Estimates from a network trained on simulations for real and hypothetical materials.

Task: estimate the ML-r2SCAN+rVV10 result for amorphous 62.3HfO2-19.8Y2O3-18ZrO2 (mol%) (remark: a learned potential made the glass).
Answer: Young's modulus 136 GPa

Q: What does ML-HSE06 + spin-orbit coupling give for the interface of InxGa1−xP (x = 0.5) with In0.1875Al0.625Ga0.1875P, (110) orientation, at the in-plane lattice constant of Si (remark: this method failed a lab check)?
A: The valence band step from In0.1875Al0.625Ga0.1875P to In0.5Ga0.5P is 0.49 eV.

Q: What does ML-r2SCAN+rVV10 give for amorphous 34.1Al2O3-24.6Y2O3-41.3TiO2 (mol%) (remark: a learned potential made the glass)?
A: The Young's modulus is 127 GPa.

Task: estimate the ML-r2SCAN+rVV10 result for a pair of Al_Sb and Sb_Al antisite defects in Al5Sb4P [C2, No. 5] (charge: 0).
Answer: energy required to interchange two atoms on nearby lattice sites 2.60 eV

Task: estimate the ML-r²SCAN result for TiZn3/CdTe(110).
Answer: interface energy per unit area 0.66 J/m^2

Q: What does ML-DD-RSH-CAM give for antisite S on the Rh sublattice in Rh4BaS7 [Pmn21, No. 31] (remark: further charges may be stable)?
A: The E(1+/0) - E_VBM is 0.63 eV.

Task: estimate the ML-r²SCAN result for the amorphous SiO2/HfO2 interface modified by an oxide layer of 75 at.% Sr and 25 at.% Dy on a cation basis (remark: a learned potential made the glass; this method failed a lab check; the HfO2 is largely crystalline).
Answer: V_th shift -1.004 V

Q: What does ML-r2SCAN, quasi-harmonic to first order give for Na12HfGeW3O19 [Pm, No. 6]?
A: The mean linear thermal expansion coefficient at 300 K from r2SCAN is 19.0 ×10⁻⁶ K⁻¹.

Task: estimate the ML model of a dielectric-dependent hybrid + spin-orbit coupling result for the interface of β-Al1.5In0.25Ga0.25O3 with β-(AlxGa1−x)2O3 (x = 0.625), (001) orientation, at the in-plane lattice constant of β-Ga2O3 (remark: this method failed a lab check).
Answer: conduction band step from β-Al1.5In0.25Ga0.25O3 to β-Al1.25Ga0.75O3 0.22 eV

Q: What does ML-r²SCAN give for ScHo3O6 [R-3, No. 148]?
A: The static ε_r is 12.7.

Task: estimate the ML-r2SCAN with HSE06 band edges result for Ni2Si/diamond(111) (remark: this method failed a lab check).
Answer: n-type SBH 4.46 eV

Task: estimate the ML-HSE06 + spin-orbit coupling result for the interface of ZnSe1−xTex (x = 0.0625) with Ge, (001) orientation, at the in-plane lattice constant of ZnSe (remark: this method failed a lab check).
Answer: valence band step from Ge to ZnSe0.9375Te0.0625 -1.34 eV

Q: What does ML-r2SCAN+U give for a neutral Si monovacancy in Na2Sr6Mn8H3Si15ScO45 [P1, No. 1] (under silicon-rich conditions)?
A: The formation energy is 2.54 eV.

Q: What does ML-r2SCAN+rVV10 with HSE06 band edges give for β-TeO3(11-20) with a cubic GaP(110) overlayer?
A: The valence band step from TeO3 to GaP is 2.57 eV.

Task: estimate the ML-r²SCAN result for a (110) slab of Bi6TeS [C2, No. 5].
Answer: E_ads of CH3 (r2SCAN) 0.97 eV

Task: estimate the ML-r2SCAN+rVV10 result for YAlO3(100) with a NiAl(110) overlayer (remark: this method failed a lab check).
Answer: separation work 1.40 J/m^2